Rb4NaIn5Te5Se5 in P21/m, (11-2) surface by ML-r²SCAN+rVV10 → ionization potential 4.80 eV
Nb4Ga2Cu3Re3 in Pm, #6 by ML-r²SCAN → energy of formation -0.20 eV per atom
Ti3Cu2Ga4 in C2/m by ML-r²SCAN → predicted band gap 0.00 eV
Ag3ZnIn in P-3, #147, Zn and Ag on each other's sites, charge: 0 by ML-r²SCAN → energy to exchange two nearby atoms 0.15 eV